| compound | space group | case | functional | remark | result |
|---|---|---|---|---|---|
| Ag₂MnInF₇ | Imma | pair of In_Mn and Mn_In antisite defects, charge: 0 | ML-DFT (r2SCAN) | - | ΔE for site exchange of a nearby atom pair 0.3 eV |
| AuSe in bilayer form | - | - | ML-r²SCAN+rVV10 | this method failed a lab check | ideal work of separation 0.40 J m-2 |